Machine-learning estimates, not calculations

B4 OZn, complex of a hydrogen interstitial defect and a zinc self-interstitial | ML-estimated HSE06 | pairing energy (neutral defects, isolated defects minus complex): -0.23 eV
cubic AsB, complex of a barium-on-boron substitution and a manganese-on-boron substitution | ML-estimated HSE06 (remark: shallow levels aren't counted) | donor level (0/+1) above Ev: 0.62 eV
cubic O3Sc2 in Ia-3, complex of an indium-on-scandium substitution and a hydrogen interstitial defect | ML-estimated HSE06 (remark: shallow levels aren't counted) | transition level (-1/+1) above Ev: 3.77 eV
A-type La2O3, complex of a gallium-on-lanthanum substitution and a tin-on-lanthanum substitution | surrogate HSE06 (remark: shallow levels aren't counted) | transition level (-5/-3) above Ev: 5.01 eV
anatase (O2Ti), complex of a carbon-on-oxygen substitution and a potassium-on-titanium substitution | estimated HSE06 (remark: shallow levels aren't counted) | transition level (+1/+3) above Ev: 2.86 eV
zircon (O4SiZr), complex of a zinc-on-zirconium substitution and a nitrogen interstitial defect | estimated HSE06 (remark: shallow levels aren't counted) | double donor level (+1/+2) above Ev: 0.26 eV
corundum (Al2O3), complex of a titanium-on-aluminum substitution and a manganese interstitial defect | ML-predicted HSE06 (remark: shallow levels aren't counted) | double acceptor level (-2/-1) above Ev: 7.72 eV
β-N4Si3, complex of a sulfur-on-nitrogen substitution and a zirconium-on-silicon substitution | ML-predicted HSE06 | pairing energy (S_N (q = +1) + Zr_Si (q = 0) → (S_N-Zr_Si) (q = +1), isolated defects minus complex): 0.17 eV
polar orthorhombic HfO2 in Pca21, complex of a titanium-on-hafnium substitution and a tungsten-on-hafnium substitution | ML-estimated HSE06 | pairing energy (Ti_Hf (q = -1) + W_Hf (q = -1) → (Ti_Hf-W_Hf) (q = -2), isolated defects minus complex): 0.02 eV
2H-MoS2 in P63/mmc, complex of a chlorine-on-sulfur substitution and a silicon-on-molybdenum substitution | ML-predicted HSE06 (remark: shallow levels aren't counted) | acceptor level (-1/0) above Ev: 0.26 eV
rutile O2Sn, complex of an indium-on-tin substitution and a strontium-on-tin substitution | estimated HSE06 | pairing energy (neutral defects, isolated defects minus complex): 0.94 eV
cubic InP in F-43m, complex of a barium-on-indium substitution and a selenium-on-phosphorus substitution | ML-HSE06 | pairing energy (Ba_In (q = 0) + Se_P (q = +1) → (Ba_In-Se_P) (q = +1), isolated defects minus complex): 0.28 eV